Crystal & Space group & Functional & Remark & Result \\
\hline
CaGe2SnSb & P4/nmm, no. 129 & ML-DFT-r2SCAN & - & density 5.40 g cm⁻³ \\
RhPt2Mg & Cmmm, no. 65 & ML-DFT-r2SCAN & - & imaginary part of the dielectric constant due to interband transitions at 1.5 eV 24.2 \\
Sr6MgHf(BO3)6 & R-3, no. 148 & ML-DFT-r2SCAN & - & average speed of sound 3.59 km/s \\
amorphous Ca-Nb-O (cation ratio Ca:Nb = 95:5) & - & ML-r²SCAN with HSE06's shift & a learned potential made the glass; this method failed a lab check & refractive index n at λ = 633 nm 1.872 \\
Zr13TiB6C3 & P63/mmc & ML-DFT-r2SCAN & - & hyperbolic bandwidth 0.000 eV \\
Lu10Sc2TaMnGe8 & P1, no. 1 & ML-DFT-r2SCAN & - & hyperbolic bandwidth 0.000 eV \\
Mo2Rh3La & P63/mmc, no. 194 & ML-DFT-r2SCAN & - & imaginary part of the dielectric constant due to interband transitions at 2 eV 33.0 \\
Ti5Mg2Sn & I4/mcm, no. 140 & ML-DFT-r2SCAN & - & density 4.49 g cm⁻³ \\
Ni2CrS3 & P21/m, no. 11 & ML-r²SCAN+rVV10 & - & C44 29.5 GPa \\
V4FeSb18Te6Se11 & P63/mmc, no. 194 & ML-r²SCAN+rVV10 & - & energy of cohesion 3.28 eV per atom \\
K2(NO3)Cl & Pnma, no. 62 & ML-DFT-r2SCAN & - & electron mass parallel to the c-axis 5.0 m_e \\
Zr5Fe & C2/m, no. 12 & ML-DFT-r2SCAN & - & imaginary part of the dielectric constant due to interband transitions at 3 eV 16.7 \\